Estimated by a model fitted to DFT

[ML-predicted r2SCAN+rVV10] Ag(110)/Fe2B(101) junction: work of separation (WoS) = 2.34 J m-2
[ML-predicted r2SCAN+rVV10] Na(100)/ScGe(001) junction: work of separation (WoS) = 0.79 J m-2
[ML-predicted r2SCAN+rVV10] Mo5Si3(110)/Hf5Al3N(10-10) junction: work of separation (WoS) = 3.74 J m-2
[ML-predicted r2SCAN+rVV10] Pm-3m LaZn(111) on P6/mmm YCu5(11-21): work of separation (WoS) = 2.49 J m-2
[ML-predicted r2SCAN+rVV10] HfN(100)/Nb5Se4(110) junction: work of separation (WoS) = 1.55 J m-2
[ML-predicted r2SCAN+rVV10] Tl(0001)/ZnGa2O4(001) (spinel type) (remark: this method failed a lab check: a work of adhesion's change between two substrates): interfacial cleavage energy = 0.85 J m-2
[ML-predicted r2SCAN+rVV10] RuO2(110)/CsN3(100) junction (remark: this method failed a lab check: work of separation): work of separation (WoS) = 0.81 J m-2
[ML-predicted r2SCAN+rVV10] Ce(111)/SrSnO3(001) (orthorhombic perovskite type) (remark: this method failed a lab check: a work of adhesion's change between two substrates): interfacial cleavage energy = 3.66 J m-2
[ML-predicted r2SCAN+rVV10] V3Ge(100)/SrHg(110) junction: work of separation (WoS) = 1.86 J m-2
[ML-predicted r2SCAN+rVV10] R-3c Ni3C(10-14) on P21/c Pt5Se4(001): work of separation (WoS) = 2.87 J m-2
[ML-predicted r2SCAN+rVV10] Mo5Si3(101)/SnWO4(010) junction (remark: this method failed a lab check: work of separation): work of separation (WoS) = 1.78 J m-2
[ML-predicted r2SCAN+rVV10] hexagonal NbN(10-10)/Ca4P2O(001) junction (remark: this method failed a lab check: work of separation): work of separation (WoS) = 1.28 J m-2